According to ML-r2SCAN+rVV10 with HSE06 band edges, I4/mmm Rb2HgO2(101) on P63mc CdSe(10-10) has a valence band offset (film relative to the substrate) of -0.4 eV.
At the ML-r²SCAN level, Co5 Mn1 Nb3 Pt16 Sc3 (space group No. 156) shows a predicted bandgap energy of 0.0 eV.